In(VO3)3 (space group P63) by ML-r²SCAN => estimated dE_g/d ln V -0.32 eV
Ga2BaO4 (space group C2/m) by ML-r²SCAN+rVV10 => estimated dE_g/d ln V -2.85 eV
Ca3Sr5Zr8O24 (space group P4/mmm) by ML-r²SCAN => estimated dE_g/d ln V -0.88 eV
α-Tl2Te2O5 by ML-r²SCAN => estimated dE_g/d ln V 2.39 eV
rhombohedral MgTiF6 (magnesium hexafluorotitanate) (space group R-3) by ML-r²SCAN+U => estimated dE_g/d ln V -1.24 eV
Ba2Sr3Ag6Pb3S15 (space group P-1) by ML-r²SCAN => estimated dE_g/d ln V 1.03 eV
tetragonal AsGeRhO6 (space group P42nm) by ML-r²SCAN+U => estimated dE_g/d ln V -6.94 eV
Nd5P2O12 (space group Pmn21) by ML-r²SCAN+U (remark: 4f levels left out) => estimated dE_g/d ln V -0.59 eV
tetragonal Na2CdSnS4 (space group I-4) by ML-r²SCAN => estimated dE_g/d ln V -1.27 eV
triclinic Y7Ti3V2O19 (space group P-1) by ML-r²SCAN+U => estimated dE_g/d ln V 1.56 eV
orthorhombic CaMgIn2O5 (space group Pbam) by ML-r²SCAN => estimated dE_g/d ln V -5.09 eV
cubic Li2AgN (space group F-43m) by ML-r²SCAN => estimated dE_g/d ln V -1.10 eV